# Approximate values from a learned model for known or invented materials (not calculations)

1. CuSiO3 (copper(II) metasilicate) (R-3, No. 148), (0001) surface: ML-r2SCAN+U ionization energy 6.50 eV
2. Sc4AsTe4 (C2/m): ML-r2SCAN+rVV10 ħω_p 2.57 eV
3. a-C5H4Si28Ti63 (mass density 2.195 g cm⁻³): ML-r2SCAN+rVV10 (remark: a learned potential made the glass) elastic modulus (E) 150 GPa
4. film of calcium sulfide (100) on Ba2ZrO4(001): ML-r2SCAN+rVV10 with HSE06 band edges valence band offset Ev(CaS) − Ev(Ba2ZrO4) 1.28 eV
5. P-3m1 Tm2O2S(0001) on F-43m BN(110): ML-r2SCAN+rVV10 (remark: this method failed a lab check) separation work 1.24 J/m^2
6. MgZnSi2P4 (120) surface (I-4, No. 82): ML-r2SCAN ionization energy 5.44 eV
7. Sb2AlAs (I-42d, No. 122), hydrogen at an interstitial site (H_{i}): an ML model of the study of a defect (r2SCAN, against HSE06's band edges) (remark: further charges may be stable) defect formation enthalpy at mid-gap EF under the growth conditions most favourable to the defect 1.51 eV
8. K2NaAgCl4 (Imma, No. 74): ML-r2SCAN+rVV10 heat of formation -1.81 eV atom⁻¹
9. Sr4Cu2GaSi5 (P-6m2): ML-r2SCAN ħω_p 3.47 eV
10. VZnFeRh4Au (Pmn2_1, No. 31): ML-r2SCAN ħω_p 2.98 eV
11. gallium antimonide/In0.6875Al0.3125As0.9375Sb0.0625 heterojunction on a (001) GaSb substrate: ML-HSE06 + spin-orbit coupling (remark: this method failed a lab check) valence band offset Ev(GaSb) − Ev(In0.6875Al0.3125As0.9375Sb0.0625) 0.57 eV
12. Ba2Sc4Co2N3 (P4/mmm, No. 123): ML-r2SCAN direction-averaged coefficient of linear thermal expansion (CLTE) at 300 K 10.0 ×10⁻⁶ K⁻¹
13. amorphous Ta52Sr48 oxide: ML-r2SCAN+rVV10 (remark: a learned potential made the glass) ΔE_form -3.23 eV atom⁻¹
14. amorphous Zr43Ga39H18 at 2.512 g/cm³: ML-r2SCAN+rVV10 (remark: a learned potential made the glass) elastic modulus (E) 126 GPa
15. a-WO3-In2O3-HfO2-Al2O3 (12 mol% In2O3, 11.4 mol% HfO2 and 2.3 mol% Al2O3, balance WO3): ML-r2SCAN+rVV10 (remark: a learned potential made the glass) elastic modulus (E) 47.5 GPa
16. LiBNH5 (Pbca): ML-r2SCAN+rVV10 heat of formation -0.43 eV atom⁻¹
17. Y18Te4P2Pt3Se9 (P1, No. 1): ML-r2SCAN rigidity modulus 39.1 GPa
18. Cu2YAu (11-20) surface (P6_3/mmc, No. 194): ML-r2SCAN Ead of O using r²SCAN -1.91 eV
19. nickel(111)/paratellurite-type tellurium dioxide (101) interface: ML-r2SCAN+rVV10 with HSE06 band edges Schottky barrier to the conduction band 1.76 eV
20. Mn7F18 (P-1, No. 2): ML-r2SCAN+U electron effective mass 5.2 m0
21. YIn3NiSb2PtO13 (P2_1/c, No. 14): ML-PBEsol heat of formation -1.64 eV atom⁻¹
22. a-SiO2-Y2O3-HfO2 (31.2 mol% HfO2 and 15.6 mol% Y2O3, balance SiO2): ML-r2SCAN+rVV10 (remark: a learned potential made the glass) ΔE_form -3.41 eV atom⁻¹
23. In0.9375Ga0.0625As/In0.4375Al0.5625As heterojunction on a (001) In0.25Al0.75As substrate: ML-HSE06 + spin-orbit coupling (remark: this method failed a lab check) valence band offset Ev(In0.9375Ga0.0625As) − Ev(In0.4375Al0.5625As) 0.47 eV
24. MgZr2Sc2ZnCdSn (P4mm, No. 99): ML-r2SCAN bulk elastic modulus 81 GPa